Estimates for ideal, clean interfaces

Task: estimate the estimated r2SCAN+rVV10 result for Ca2Sn(100) with a GaF3(01-12) overlayer.
Answer: ideal work of separation (W_sep) 1.26 J/m²

Q: What does estimated r2SCAN+rVV10 give for Sc2Si2O7(010) with a SrTl(100) overlayer (remark: this method failed a lab check: work of separation)?
A: The ideal work of separation (W_sep) is 1.23 J/m².

Q: What does estimated r2SCAN+rVV10 give for I4/mmm MoSi2(001) on Fm-3m Li2O(111) (remark: this method failed a lab check: work of separation)?
A: The ideal work of separation (W_sep) is 0.54 J/m².

Q: What does estimated r2SCAN+rVV10 give for Nb(100) with a Pd13Te3(100) overlayer?
A: The ideal work of separation (W_sep) is 5.13 J/m².